Ba2CaWO6 (#87), Cl-on-O substitution, defect formation energy minimized over growth conditions / ML-r2SCAN with HSE06 band edges (remark: further charges may be stable) / formation energy ΔE_f with the Fermi level at the center of the bandgap: 0.7 eV
HfTi3O8 (P-1), Al on Ti's site, in the growth that favours it most / ML-r2SCAN with HSE06 band edges (remark: further charges may be stable) / formation energy ΔE_f with the Fermi level at the center of the bandgap: 0.7 eV
CuInO2 (#166), Sn-on-In substitution, defect formation energy minimized over growth conditions / ML-r2SCAN with HSE06 band edges (remark: further charges may be stable) / formation energy ΔE_f with the Fermi level at the center of the bandgap: 0.4 eV
TeCdS4 (#187), Te antisite on the Cd site, defect formation energy minimized over growth conditions / ML-r2SCAN+rVV10 with HSE06 band edges (remark: further charges may be stable) / formation energy ΔE_f with the Fermi level at the center of the bandgap: 0.4 eV
Lu2Si2O7 (#92), K interstitial / an ML model of the study of a defect (r2SCAN, against HSE06's band edges) (remark: further charges may be stable) / defect formation energy at mid-gap under the most favorable growth conditions: 4.0 eV
CdBeSe2 (I-42d), Cd on Se's site, in the growth that favours it most / ML-r2SCAN with HSE06 band edges (remark: further charges may be stable) / formation energy ΔE_f with the Fermi level at the center of the bandgap: 2.4 eV
Sc2S3-type Lu2Se3, N-on-Se substitution, defect formation energy minimized over growth conditions / ML-r2SCAN+rVV10 with HSE06 band edges (remark: further charges may be stable) / formation energy ΔE_f with the Fermi level at the center of the bandgap: 1.4 eV
Na5Mg5Al4Zn12As9P8 (#2), Ba-on-Na substitution / an ML model of the study of a defect (r2SCAN+rVV10, against HSE06's band edges) (remark: further charges may be stable) / defect formation energy at mid-gap under the most favorable growth conditions: 0.9 eV